Estimates, from a fitted model

Columns: ML-estimated band gap [eV]; ML-estimated bulk modulus [GPa]; ML-estimated Debye temperature θ_D [K]; ML-estimated mean atomic volume [Å³]; ML-estimated shear modulus [GPa]
BaGa1.6In0.4SnSe6: 2.07 33 200 28.3 17.2
Zn0.9Ni0.1O: 3.28 140 420 11.74 45.5
CeCsS4 (P4/nbm): 2.14 30 200 28.4 15.0
FeP3 (Im-3): 0.33 150 650 13.97 129
Sb2Se2.74S0.26 (Pnma): 1.17 30 180 26.9 14.2
SrLa2ZnPd3O11: 1.42 150 400 12.40 64
Rb0.2Cs0.8YTe2O6: 3.65 33 240 18.72 19.2
Bi1.7Sb0.3Te1.7Se1.3: 0.22 43 170 31.1 20.0
Na2TlSb: 0.49 25 170 27.7 12.8
LiCoTe2: 0.20 47 230 20.8 23.9
Sm2NiMnTe6: 0.14 46 180 27.0 22.9
Pb0.33Mn2.67O4: 1.42 160 460 10.62 61
Rb4HgCl6: 4.25 15 130 32.2 6.4
Cu0.5GePb1.75S3Te: 1.10 37 190 25.4 17.5
CaNi1.88Zn0.12N2: 0.82 120 440 12.20 64
TiCu0.02K0.98S2: 1.07 56 340 21.0 31.5
Ga0.04Ge0.96: 0.62 69 340 22.8 41.3
Ga8Hg5Pb3Se20: 1.94 36 180 26.3 18.0
Sc6IrO12: 1.70 180 540 11.33 73
Cs2Hg3PCl3O12: 4.29 26 170 18.34 10.4
S3W: 1.58 28 210 21.4 20.2
Al5As4P: 2.14 77 410 22.2 44.0
Ni0.92Cu0.08O: 3.14 180 560 9.14 83
Zn0.99Ti0.01Be2S3 (Fdd2): 4.09 90 510 16.15 51
CdMgSnSe4: 1.91 34 200 27.7 15.3
Nb0.06Cs0.94Gd2CuSe4 (Cmcm): 1.56 45 200 27.4 23.8
AuS: 1.10 35 140 21.0 14.0
Ba0.6Pb0.4F2: 5.95 52 240 18.24 23.6
Ba1.77Ca0.23Si: 0.69 27 180 36.9 13.8
yttrium oxyiodide (YOI): 4.64 38 220 24.0 23.6
TiSnAg2Se4: 0.89 42 170 24.1 14.4
Lu0.6Pr0.4VO4: 3.45 130 390 13.70 48.4